Calculated results with some random noise added

With approximate HSE06, we obtain for the nearest-neighbour configuration of Ti occupying one Hf site and N occupying one O site in monoclinic HfO2 a binding energy at E_F = mid-gap of 0.18 eV.